an ML model of the study of adsorption in HSE06+D4 (starting from r2SCAN's structures) gives the (110) facet of triclinic Ir₃Bi₂ intermetallic (P-1) a HSE06-D4 Ead of O of 1.2 eV.
ML-HSE06 gives monoclinic cesium manganese plutonium bromide (CsMnPuBr₄) (P2₁/m) a predicted bandgap of 2.0 eV.
ML-DD-r2SCANH with spin-orbit coupling gives monoclinic indium protactinium oxide (InPaO₄) (P2/c) a predicted bandgap of 5.3 eV.
ML-r2SCAN+rVV10 gives rhombohedral FrICl₂ (R-3m) an electron effective mass of 1.0 m_0.
ML-r2SCAN+rVV10 with HSE06 band edges gives monoclinic Ga₄GeO₈(20-1) on a cubic SrO(100) substrate a valence band offset ΔEv (positive if lower in SrO) of -3.7 eV.
ML-r2SCAN gives N-terminated diamond(001) with a CuS₂ overlayer an energy per unit interface area of 3.2 J/m2.
ML-r2SCAN predicts that a neutral O-site vacancy (VO) in rhombohedral yttrium hafnium zirconium oxide (Y₁₆HfZr₁₅O₅₆) (R-3m) (O-rich) has a formation energy E_f of 5.6 eV.
ML-r2SCAN gives the (10-10) surface of ScMo3C4 (P63mc) a work function of 3.9 eV.
ML-r2SCAN+rVV10 with HSE06 band edges predicts that the interface between Ag(001) and rutile-type SnO₂(100) has an n-SBH of -0.6 eV.
ML-r2SCAN with HSE06's shift predicts that B–Ge–O glass (18.2 at.% B, 18.2 at.% Ge and 63.6 at.% O) (remark: a learned potential made the glass; this method failed a lab check) has a predicted Tauc gap of 5.8 eV.
ML-r2SCAN gives the (001) surface of ZrSe(Se2) (P21/m) a surface formation energy of 0.1 J/m2.
ML-r2SCAN predicts that tetragonal Zn₃Te₂S (P-4) has an electronic part of the relative permittivity (εel) of 7.1.